Approximate values from a learned model for materials that may not exist.

When Ag/Cd site exchange in monoclinic Ag₂CdSiSeS₃ [Cm] (charge: 0) is calculated with ML-DFT-r2SCAN, the energy to exchange two nearby atoms is 0.11 eV. We ran ML-DFT-r2SCAN on Ga/Mg site exchange in orthorhombic Mg₅Rh₆Ga [Immm] (charge: 0) and found that its energy to exchange two nearby atoms is 0.49 eV. We ran ML-DFT-r2SCAN on Te/Sn site exchange in orthorhombic NaSn₃Te₄ [Cmmm] (charge: 0) and found that its energy to exchange two nearby atoms is 1.15 eV. When Nb/Ag site exchange in trigonal AgNbTeO₆ [P-31c] (charge: 0) is calculated with ML-DFT-r2SCAN, the energy to exchange two nearby atoms is 3.53 eV. We ran ML-DFT-r2SCAN on Si/Ti site exchange in hexagonal Ti₅Si₄ [P6₃/mcm] (charge: 0) and found that its energy to exchange two nearby atoms is 3.89 eV. When Cu/Mg site exchange in orthorhombic Mg₅CuAg₆ [Immm] (charge: 0) is calculated with ML-DFT-r2SCAN, the energy to exchange two nearby atoms is 0.16 eV. When Pt/Zn site exchange in cubic PtZn₄ [Im-3m] (charge: 0) is calculated with ML-DFT-r2SCAN, the energy to exchange two nearby atoms is 1.18 eV. We ran ML-r2SCAN+rVV10 on Pt/Sr site exchange in rhombohedral Pt₃Sr₄ [R-3m] (charge: 0) and found that its energy to exchange two nearby atoms is 4.33 eV. When Nb/Ir site exchange in tetragonal La₂LuNbGe₆Ir₆ [I4/mmm] (charge: 0) is calculated with ML-DFT-r2SCAN, the energy to exchange two nearby atoms is 1.33 eV. We ran ML-DFT-r2SCAN on Al/Ir site exchange in orthorhombic AlIrSe₃ [Pnma] (charge: 0) and found that its energy to exchange two nearby atoms is 1.94 eV. When B/Co site exchange in orthorhombic CoB [Pnma] (charge: 0) is calculated with ML-DFT-r2SCAN, the energy to exchange two nearby atoms is 5.09 eV. We ran ML-DFT-r2SCAN on N and Si on each other's sites in Si4CN4 [P21] (charge: 0) and found that its energy to exchange two nearby atoms is 11.98 eV. We ran ML-DFT-r2SCAN on Al and Ir on each other's sites in Al6Si3Ir4 [P-6m2] (charge: 0) and found that its energy to exchange two nearby atoms is 1.63 eV. We ran ML-r2SCAN+rVV10 on Sb/In site exchange in rhombohedral In₂SbP [R3m] (charge: 0) and found that its energy to exchange two nearby atoms is 1.82 eV. We ran ML-DFT-r2SCAN on Zr/B site exchange in trigonal ZrB₃ [P-3m1] (charge: 0) and found that its energy to exchange two nearby atoms is 7.53 eV. We ran ML-r2SCAN+rVV10 on Ag and Tl on each other's sites in TlAgMgCdSe4 [Pc] (charge: 0) and found that its energy to exchange two nearby atoms is 0.56 eV.